Estimates for ideal, clean interfaces

## Pnma HfSi(210) on R-3m Ca2PI(0001)
surrogate r²SCAN+rVV10 results
remark: this method failed a lab check: work of separation
work of separation: 0.3 J/m^2

## Pnma Ni2Si(101) on P6_222 NbSi2(0001)
surrogate r²SCAN+rVV10 results
work of separation: 4 J/m^2

## P4/mmm FeNi(101) on P-3m1 Ho2O2Se(0001)
surrogate r²SCAN+rVV10 results
remark: this method failed a lab check: work of separation
work of separation: 1.7 J/m^2

## P-3m1 Ti2O(0001) on Pm-3m Ni3Si(100)
surrogate r²SCAN+rVV10 results
work of separation: 6 J/m^2

## I4/mcm TiSb2(110) on P-3m1 Ta2C(01-11)
surrogate r²SCAN+rVV10 results
work of separation: 2.4 J/m^2

## Pm-3m YbPd(110) on Pbcn W2C(111)
surrogate r²SCAN+rVV10 results
work of separation: 2.9 J/m^2

## Fd-3m Ti2C(111) on F-43m ZnTe(110)
surrogate r²SCAN+rVV10 results
remark: this method failed a lab check: work of separation
work of separation: 2.4 J/m^2

## I4/mcm Co2B(110) on Pmmn Cu3Sn(001)
surrogate r²SCAN+rVV10 results
work of separation: 3.4 J/m^2